Properties predicted by machine learning for possibly hypothetical materials (not simulated directly).

| Crystal | Symmetry | Method | Result |
|---|---|---|---|
| PrCo2B2 | P4/mnc, no. 128 | ML-r2SCAN | ω_p 3.27 eV |
| CsSc4GeO2Te2 | P4/mmm, no. 123 | ML-r2SCAN | ΔH_f -2.03 eV/atom |